Machine-learning estimates, not calculations

[ML-estimated HSE06] InGaZnO4 (P2/m), one Be atom in place of a host In atom next to the Be-on-Ga substitution, an ordered alloy: binding energy (Fermi level at the conduction band's bottom) = -0.28 eV
[surrogate HSE06] BN (F-43m), nearest-neighbor pair of Si substituting for B and a La atom occupying a B site: binding energy at E_F = the valence band's top = -0.48 eV
[ML-predicted HSE06] β-Ga2O3 (C2/m), P occupying one O site and Hf substituting for Ga side by side: binding energy for Hf_Ga(+1) + P_O(+5) → Hf_Ga–P_O(+6) = -1.9 eV
[ML-estimated HSE06] HfO2 (Pca21), As atom occupying a Hf site paired with Lu substituting for Hf: pair binding energy (As_Hf(-1) + Lu_Hf(-1) → As_Hf–Lu_Hf(-2)) = 0.02 eV
[ML-estimated HSE06] m-ZrO2, substitutional B on the Zr sublattice paired with an O_i interstitial: complex binding energy, B_Zr(-1) + O_i(0) → B_Zr–O_i(-1) = 0.69 eV
[surrogate HSE06] zircon, ZrSiO4, F on O's site next to Ge on Si's site: energy gain upon F_O(-1) + Ge_Si(0) → F_O–Ge_Si(-1) = 1.56 eV
[ML-estimated HSE06] 4H-SiC, Mg_C-S_C complex: fixed-charge binding energy (q = +1) = 1.2 eV
[surrogate HSE06] α-quartz SiO2, Be_Si-K_Si complex: binding energy (positive if they attract) (Be_Si(-2) + K_Si(-1) → Be_Si–K_Si(-3)) = 1.11 eV